Estimated by a model fitted to DFT

Cu₃Au(111)/TiO₂(100) (rutile structure) stack; estimated r²SCAN+rVV10 (remark: this method failed a lab check: a work of adhesion's change between two substrates); interface separation energy 0.76 J m-2
V₂Se₉(110) [C2/c] on top of MgO₂H₂(0001) [P3̄m1]; estimated r²SCAN+rVV10; work of separation per unit area 0.23 J m-2
Cu₃Au(111)/WSi₂(110) (molybdenum disilicide type) stack; estimated r²SCAN+rVV10 (remark: this method has passed no lab check, and failed one on pairs that react); interface separation energy 3.16 J m-2
PbBrF(001) [P4/nmm] on top of SiSe₂(110) [Ibam]; estimated r²SCAN+rVV10; work of separation per unit area 0.15 J m-2
SiGe(110) [F4̄3m] on top of LaOF(100) [P4/nmm]; estimated r²SCAN+rVV10; work of separation per unit area 1.82 J m-2
FeAl₃Si₂(110) [Pbcn] on top of PdHg(110) [P4/mmm]; estimated r²SCAN+rVV10; work of separation per unit area 2.17 J m-2
F-43m SiC(110) on Fm-3m Mg2Ge(110); estimated r²SCAN+rVV10; work of separation per unit area 2.27 J m-2
PrCd(100) [Pm3̄m] on top of Ta₂C(0001) [P3̄m1]; estimated r²SCAN+rVV10; work of separation per unit area 2.96 J m-2
Tl(0001)/Ga₂O₃(0001) (corundum structure) stack; estimated r²SCAN+rVV10 (remark: this method failed a lab check: a work of adhesion's change between two substrates); interface separation energy 0.84 J m-2
Na(110) on W2B(101) (CuAl2 structure); estimated r²SCAN+rVV10 (remark: this method has passed no lab check, and failed one on pairs that react); interface separation energy 1.54 J m-2
TiAlN₂(001) [P4/mmm] [rock salt (100)] on top of Co₂AlSi₂(011̄1) [P3̄m1]; estimated r²SCAN+rVV10; work of separation per unit area 2.26 J m-2
Re(0001)/CaMoO₄(001) (scheelite type) stack; estimated r²SCAN+rVV10 (remark: this method failed a lab check: a work of adhesion's change between two substrates); interface separation energy 1.09 J m-2
Ti(0001) on VSi2(0001) (C40 structure); estimated r²SCAN+rVV10 (remark: this method has passed no lab check, and failed one on pairs that react); interface separation energy 4.67 J m-2
Bi₂O₂Se(103) [I4/mmm] on top of MnF₂(100) [P4₂/mnm]; estimated r²SCAN+rVV10; work of separation per unit area 0.55 J m-2
Pd₂Si(101̄0) [P6̄2m] on top of Y₂GeO₅(101̄) [C2/c]; estimated r²SCAN+rVV10 (remark: this method failed a lab check: work of separation); work of separation per unit area 1.08 J m-2
Ni(111)/MoSi₂(110) (molybdenum disilicide type) stack; estimated r²SCAN+rVV10 (remark: this method has passed no lab check, and failed one on pairs that react); interface separation energy 4.37 J m-2
Ta(110) [Im3̄m] on top of MnPt(101) [P4/mmm]; estimated r²SCAN+rVV10; work of separation per unit area 4.42 J m-2
Nb₂GaC(0001) [P6₃/mmc] on top of ZrIr₃(111) [Pm3̄m]; estimated r²SCAN+rVV10; work of separation per unit area 5.4 J m-2
Co₂MnSi(111) [Fm3̄m] on top of NbN(101̄0) [P6̄m2]; estimated r²SCAN+rVV10; work of separation per unit area 3.09 J m-2
K₂PtS₂(011) [Immm] on top of LiC(011) [Immm]; estimated r²SCAN+rVV10; work of separation per unit area 0.41 J m-2
P63/mmc Hf2S(10-12) on I4/mcm Zr2Si(101); estimated r²SCAN+rVV10; work of separation per unit area 3.31 J m-2
RbHoO₂(0001) [R3̄m] on top of BAs(111)A [F4̄3m]; estimated r²SCAN+rVV10; work of separation per unit area 0.42 J m-2
P63/mmc AuSn(0001) on P63mc MoN(11-20); estimated r²SCAN+rVV10; work of separation per unit area 2.24 J m-2
TiRu(111) [Pm3̄m] on top of SiC(110) [F4̄3m]; estimated r²SCAN+rVV10 (remark: this method failed a lab check: work of separation); work of separation per unit area 3.91 J m-2
AuSn(0001) [P6₃/mmc] on top of K(111) [Im3̄m]; estimated r²SCAN+rVV10; work of separation per unit area 1.34 J m-2
FeNi₃(100) [Pm3̄m] on top of PdCu₃(110) [Pm3̄m]; estimated r²SCAN+rVV10; work of separation per unit area 3.29 J m-2
Ag₃Sn(100) [Pmmn] on top of Ti₆Ge₅(110) [Ibam]; estimated r²SCAN+rVV10; work of separation per unit area 2.13 J m-2
La₂O₂Se(0001) [P3̄m1] on top of HfO₂(001) [P4₂/nmc]; estimated r²SCAN+rVV10; work of separation per unit area 1.54 J m-2
ScSb(100) [Fm3̄m] on top of Co₂MnGe(111) [Fm3̄m]; estimated r²SCAN+rVV10; work of separation per unit area 2.73 J m-2
YNi₂(110) [Fd3̄m] on top of NbFeSb(110) [F4̄3m]; estimated r²SCAN+rVV10 (remark: this method failed a lab check: work of separation); work of separation per unit area 3.23 J m-2
Ni₃Si(111) [Pm3̄m] on top of GeO₂(101̄1) [P3₁21]; estimated r²SCAN+rVV10 (remark: this method failed a lab check: work of separation); work of separation per unit area 1.96 J m-2
Pt(111)/TiSi(210) (FeB type) stack; estimated r²SCAN+rVV10 (remark: this method has passed no lab check, and failed one on pairs that react); interface separation energy 4.33 J m-2